According to ML-DD-RSH-CAM, oxygen-site nitrogen in Ca1 O4 Se1 (space group Cmcm, no. 63) (remark: further charges may be stable) has an E(+1/0) - E_VBM of 3.78 eV. According to ML-DD-RSH-CAM, barium on the niobium site in Ba1 Ge1 K1 Nb1 O6 (space group F-43m, no. 216) (remark: further charges may be stable) has an E(+1/0) - E_VBM of 1.29 eV. According to ML-HSE06 hybrid DFT, yttrium-site hafnium in O4 Sr1 Y2 (space group Cmcm, no. 63) (remark: further charges may be stable) has an E(+1/0) - E_VBM of 4.58 eV. At the ML-HSE06 hybrid DFT level, an oxygen vacancy in C12H17N3O2 (space group P-1, no. 2) (remark: further charges may be stable) shows an E(+1/0) - E_VBM of 0.73 eV.